Estimated by a model fitted to DFT

- monoclinic HfO2, Re on Hf's site next to interstitial Cu: estimated HSE06 (remark: shallow levels aren't counted) energy of the -1/-2 transition above the valence band top 5.02 eV